Machine-learning estimates, not calculations

* 2H-MoS2 in P63/mmc, Al on Mo's site next to Zn on Mo's site: estimated HSE E$_{bind}$ ((Al$_{\mathrm{Mo}}$-Zn$_{\mathrm{Mo}}$) (q = -3) from Al$_{\mathrm{Mo}}$ (q = -2) + Zn$_{\mathrm{Mo}}$ (q = -1), > 0 is attractive) 0.1 eV
* AlAs (aluminum arsenide), interstitial Nb diffusion, neutral: ML-r²SCAN migration barrier 1.77 eV
* cubic yttrium oxide, defect pair of a Be-on-Y substitution and the Y vacancy (Be$_{\mathrm{Y}}$–V$_{\mathrm{Y}}$): ML-predicted HSE E$_{bind}$ (neutral pair from neutral constituents, > 0 is attractive) 1.45 eV
* monoclinic hafnium oxide in P2$_1$/c, monoclinic, defect pair of an Ag-on-Hf substitution and a Ca-on-Hf substitution (Ag$_{\mathrm{Hf}}$–Ca$_{\mathrm{Hf}}$): surrogate HSE E$_{bind}$ ((Ag$_{\mathrm{Hf}}$-Ca$_{\mathrm{Hf}}$) (q = -5) from Ag$_{\mathrm{Hf}}$ (q = -3) + Ca$_{\mathrm{Hf}}$ (q = -2), > 0 is attractive) -1.03 eV
* A-lanthanum oxide, defect pair of an In-on-La substitution and a N-on-O substitution (In$_{\mathrm{La}}$–N$_{\mathrm{O}}$): ML-HSE E$_{bind}$ ((In$_{\mathrm{La}}$-N$_{\mathrm{O}}$) (q = 0) from In$_{\mathrm{La}}$ (q = 0) + N$_{\mathrm{O}}$ (q = 0), > 0 is attractive) 0.28 eV
* θ-alumina, interstitial Cu diffusion, +2 charge state: ML-estimated r²SCAN migration barrier 0.49 eV
* monoclinic zirconia in P2$_1$/c, monoclinic, defect pair of a Nb-on-Zr substitution and a K interstitial defect (Nb$_{\mathrm{Zr}}$–K$_{\mathrm{i}}$): ML-estimated HSE (remark: shallow levels aren't counted) ε(+1/0) − E$_v$ 4.14 eV
* CuAu-I ordered InGaAs$_2$ in P$\bar{4}$m2, tetragonal, defect pair of a Si-on-Ga substitution and an Y-on-Ga substitution (Si$_{\mathrm{Ga}}$–Y$_{\mathrm{Ga}}$), ordered alloy structure: ML-predicted HSE E$_{bind}$ (neutral pair from neutral constituents, > 0 is attractive) 0.06 eV
* 3C-silicon carbide, defect pair of an Al-on-C substitution and a Pd-on-C substitution (Al$_{\mathrm{C}}$–Pd$_{\mathrm{C}}$): estimated HSE (remark: shallow levels aren't counted) ε(+1/0) − E$_v$ 1.19 eV
* ZrSiO$_4$ (zirconium silicate) in I4$_1$/amd, tetragonal, defect pair of a Hf-on-Zr substitution and a Ti-on-Si substitution (Hf$_{\mathrm{Zr}}$–Ti$_{\mathrm{Si}}$): ML-estimated HSE E$_{bind}$ ((Hf$_{\mathrm{Zr}}$-Ti$_{\mathrm{Si}}$) (q = -2) from Hf$_{\mathrm{Zr}}$ (q = -1) + Ti$_{\mathrm{Si}}$ (q = -1), > 0 is attractive) 0.24 eV
* wurtzite ZnO in P63mc, vacancy of O next to interstitial Co: ML-predicted HSE E$_{bind}$ (neutral pair from neutral constituents, > 0 is attractive) 0.32 eV
* orthorhombic nickel monosilicide, vacancy-mediated O diffusion on the Ni sublattice: surrogate r²SCAN migration barrier 2.12 eV